Within ML-r²SCAN, Ba₃HfO₅(110) surface in I4/mcm, no. 140 is found to have a γ_surf of 0.77 J/m2.
Within ML-r2SCAN with hybrid band edges, a-Ga₀.₈Ge₀.₂O₀.₉₇N₀.₄₂ on 4H-SiC (remark: a learned potential made the glass; this method failed a lab check) is found to have a conduction band discontinuity (insulator relative to the semiconductor) of -1.01 eV.
CuTaO₃F in P1̄, no. 2 (at 300 K) was studied in ML-r²SCAN, where its lattice thermal conductivity κ_l in the absence of isotopic disorder equals 7.5 W/m-K.
The (001) surface of Al2In3Si4Pt3 in P21/c was studied in ML-r²SCAN, where its vacuum work function equals 4.31 eV.
Mg_Er in Sr₃Er₂P₄ in C2/c, no. 15 (in the growth that favours it most) was studied in ML-r2SCAN with HSE06 band edges (remark: further charges may be stable), where its defect formation energy at mid-gap equals 0.66 eV.
BaSn0.5Ti0.5O3/PbZr0.75Sn0.25O3 on BaSnO3(001) was studied in an ML model of a dielectric-dependent hybrid + SOC (remark: this method failed a lab check), where its valence band offset (first layer relative to the second layer) equals -0.82 eV.
Within ML-r²SCAN, Ti3MnRh2Sn3 in P-62m is found to have a G of 65 GPa.
TlAl(BO₃)₂ in P1, no. 1 was studied in ML-r²SCAN, where its effective mass (holes) equals 3.2 mₑ.